Rough figures, taken from calculations and perturbed at random

Compound	Symmetry	System	Theory	Remark	Result
BN	P63/mmc	Ag migration by the interstitial mechanism, hexagonal, charge 0, unpaired electrons: 1	approximate r²SCAN	-	migration energy in the (0 0 1) plane 0.28 eV
indium oxide	Ia-3, No. 206	K_i migration, bixbyite, q = +1	approximate HSE06	-	3D migration energy barrier Em 1.96 eV
yttrium fluoride	Pnma, No. 62	Ga_i migration, orthorhombic, q = +3	approximate r²SCAN	-	migration barrier Em in the [0 1 0] direction 2.12 eV
zinc oxide	-	Ti–vacancy pair moving on the Zn sublattice, q = 0	approximate r²SCAN	-	migration energy in the (0 0 1) plane 1.9 eV
zirconium silicate	I4_1/amd, No. 141	Hf_i migration, zircon-type, q = +2	approximate r²SCAN	In r2SCAN a form with the displaced host atom further from the guest, or the host further rearranged, lies up to 0.1 eV below the lowest compact form	migration barrier Em in the [0 0 1] direction 0.78 eV
lithium tantalate	R3c, No. 161	F–vacancy pair moving on the O sublattice, rhombohedral, q = +3	approximate r²SCAN	The guest and the vacancy have formal charges of one sign, so they may repel, and be kept together only by the definition	3D migration energy barrier Em 1.39 eV
nickel monosilicide	Pnma, No. 62	O_i migration, orthorhombic	approximate r²SCAN	-	migration barrier Em in the [0 1 0] direction 0.57 eV
scandium oxide	Ia-3, No. 206	Y–vacancy pair moving on the Sc sublattice, bixbyite, q = -3	approximate HSE06	-	migration barrier Em in the [1 1 -1] direction 2.95 eV
ordered Si0.5Ge0.5	F-43m, No. 216	Cu_i migration, ordered zinc-blende, q = 0, unpaired electrons: 1	approximate r²SCAN	At the lowest form or the saddle a carrier is only weakly bound, and spreads over much of the supercell; The lowest form's or the saddle's largest moves, in the smaller cell and then in HSE06, add up to over 0.8 Å, so HSE06's value is less sure	3D migration energy barrier Em 0.25 eV
disilicon dinitride oxide	Cmc2_1, No. 36	Fe_i migration, orthorhombic, q = +2, unpaired electrons: 4	approximate HSE06	-	migration barrier Em in the [0 0 1] direction 0.54 eV
hafnium silicate	I4_1/amd, No. 141	Ti_i migration, zircon-type, q = +4	approximate HSE06	r2SCAN's barrier changed by +0.55 eV from the smaller supercell to the larger, so it may not be converged in the cell's size	migration barrier Em in the [0 0 1] direction 0.84 eV
silicon	-	S–vacancy pair moving on the Si sublattice, q = 0	approximate r²SCAN	By r2SCAN's final energies the form with 2 unpaired electrons is 0.03 eV lower, but its own barrier failed a test; By HSE06's final energies the form with 2 unpaired electrons is 0.12 eV lower, but its own barrier failed a test	3D migration energy barrier Em 2.28 eV